ML estimates for real and hypothetical materials.

compound & symmetry & case & theory & remark & result \\
\hline
GdAl$_{3}$C$_{3}$ & P6$_{3}$/mmc & - & ML-DFT (r2SCAN) & - & interband ε2 (1 eV) 1.69 \\
ZnAl$_{2}$Te$_{2}$Se$_{2}$ & C2 & 300 K & ML-r2SCAN+rVV10 & - & tunnelling percent of conductivity 0.6 \\
Cu$_{3}$Ge$_{3}$V$_{4}$O$_{16}$ & C2 & - & ML-r2SCAN+U & - & largest atomic moment 1.03 μB \\
Mn$_{30}$Nb$_{9}$Co$_{3}$Hg$_{2}$ & P1 & - & ML-DFT (r2SCAN) & - & volume 14.5 Å³/atom \\
SrAg4PAl8 & P4mm & - & ML-DFT (r2SCAN) & - & elastic constant (C66) 34.5 GPa \\
Mg3Zn9Sn10Ir2 & P3m1 & - & ML-DFT (r2SCAN) & - & daylight through a 10 nm film 15.9 % \\
Cs4PtO4 & C2/m & - & ML-DFT (r2SCAN) & - & predicted band gap with spin-orbit coupling 0.33 eV \\
Ba2Pt2Ge & Fdd2 & - & ML-DFT (r2SCAN) & - & permittivity at 633 nm (ε1) -0.9 \\
Be$_{3}$Al$_{3}$TaSi$_{2}$O$_{14}$ & P321 & 300 K & ML-DFT (r2SCAN) & - & median speed (heat carriers) 4.17 km/s \\
TaZrCu & P2$_{1}$/m & - & ML-DFT (r2SCAN) & - & resistivity times mean free path along best axis 9.9 ×10⁻¹⁶ Ω m² \\
Sm$_{9}$ScMn$_{3}$Ga$_{6}$S$_{27}$ & R3 & 300 K & ML-DFT (r2SCAN) & - & tunnelling percent of conductivity 23.7 \\
La$_{2}$NiCu$_{3}$Ge$_{4}$ & P$\bar{4}$m2 & - & ML-DFT (r2SCAN) & - & absorption of a small sphere in water (700 to 1350 nm) 7.21 μm²/μm³ \\
Sc$_{3}$Ga$_{2}$Ag$_{17}$Sb$_{27}$Pt$_{8}$ & P1 & - & ML-DFT (r2SCAN) & - & highest plasma frequency 2.90 eV \\
Ho$_{2}$ScBi$_{4}$Au$_{3}$ & I$\bar{4}$3d & - & ML-r2SCAN+rVV10 & - & zero point energy 17.6 meV/atom \\
Sc$_{2}$Pd$_{2}$In$_{3}$Al & Cm & - & ML-DFT (r2SCAN) & - & resistivity times mean free path along worst axis 27.4 ×10⁻¹⁶ Ω m² \\
Ba$_{3}$Sn$_{2}$ & P4$_{3}$2$_{1}$2 & vanadium substituting for tin & ML-r2SCAN with HSE06 band edges & further charges may be stable & transition level below conduction band (+1/0) 0.50 eV \\
AgVP$_{2}$S$_{7}$ & C2 & - & ML-DFT (r2SCAN) & - & magnon bandwidth 7.3 meV \\
NiMn2Ti3(TaO4)6 & R3 & at 300 K & ML-r2SCAN+U & - & isochoric heat capacity 2.66 MJ/(m³ K) \\
Cs2NaPu3O12 & R-3m & - & ML-DFT (r2SCAN) & - & formation energy with spin-orbit coupling -2.46 eV/atom \\
SrPdAs$_{4}$ & Cmcm & - & ML-DFT (r2SCAN) & - & interband ε2 (0.75 eV) 40.1 \\
AlIrF$_{6}$ & C2/m & - & ML-DFT (r2SCAN) & - & distance to the next conduction band 0.32 eV \\
Sc$_{3}$Al$_{2}$GaRu$_{6}$ & Amm2 & - & ML-DFT (r2SCAN) & - & interband ε2 (3 eV) 15.5 \\
Ni$_{3}$NbSe$_{3}$S & R3m & - & ML-DFT (r2SCAN) & - & spin polarisation of current -76 % \\
K$_{6}$Fe$_{2}$(CO$_{3}$)$_{4}$(CrO$_{4}$) & Fddd & - & ML-r2SCAN+U & - & distance to the next valence band of its spin 0.011 eV \\